Rough figures, taken from calculations and perturbed at random.

The approximate HSE06 transition level below conduction band (-2/-3) for a Si–vacancy defect pair (SiAs–VGa) in gallium arsenide (remark: Si_As–v_Ga can rearrange into a lower defect) is about 0.27 eV.
For Si0.8125Ge0.1875/Ge on Ge(110), approximate HSE06 + spin-orbit coupling gives the hole barrier from the first layer into the second as -0.43 eV.
Estimated metastable transition level below conduction band (+8/+7) for a C–vacancy defect pair (CO–VO) in baddeleyite (zirconia) (remark: C_O–v_O(+8) is lower with its parts further apart; the host may rearrange around C_O–v_O(+8); C_O–v_O(+8) may not be converged) (approximate HSE06): about 2.91 eV.
For a PtSSe/WSeTe heterobilayer (remark: this method failed a lab check: barrier for holes), the approximate r²SCAN+rVV10 with HSE06 band edges hole barrier from the lower sheet into the upper is about 1.3 eV.
Approximate HSE06 + spin-orbit coupling puts the segregation energy from the bulk for Ga for Si in plane 2 (site 3, with 4 Si as neighbours) at a contact of amorphous Ti0.50Si0.50 on Si, sample 22 at about -0.97 eV.
Modelling a vacancy of Ti next to interstitial H in rutile TiO2 (P42/mnm) (remark: sensitive to the host's soft mode; the host may rearrange around v_Ti–H_i(0); the host may rearrange around v_Ti(0)) with approximate HSE06, one finds that the binding energy (positive if they attract) (between neutral defects) is 2.47 eV.
The transition level above valence band (0/-2) for a Si–H defect pair (Si_Y–Hᵢ) in cubic yttrium oxide (Ia-3) (remark: Si_Y–H_i(-2) has rearranged away from the named sites), according to approximate PBE0, is 5.12 eV.
Going by approximate r²SCAN+rVV10 with HSE06 band edges, the electron barrier from the lower sheet into the upper for MoSeTe on GaS should be 0.07 eV.
In this work, the hole barrier for the Na–GaN(000-1) interface (remark: this method failed its lab check) at the approximate r²SCAN with HSE06 band edges level is 1.2 eV.
The approximate HSE06 transition level below conduction band (+2/+1) for a C–N defect pair (CO–NO) in corundum (alumina) is 4.66 eV.
Using approximate HSE06, we find that the segregation energy (from the interior of Si) for the Ge/Si(001) heterostructure with an interfacial Ge or Si atom replaced by C (1.69 x 10^14 cm^-2) is -0.1 eV.
We consider an Al–Cd defect pair (AlGa–CdGa) in gallium nitride, for which the approximate HSE06 binding energy (positive if they attract) (between neutral defects) is 0.32 eV.
Note that the approximate r²SCAN free energy of segregation to grain boundaries for Zn-doped Pd at 900 K is -0.2 eV.
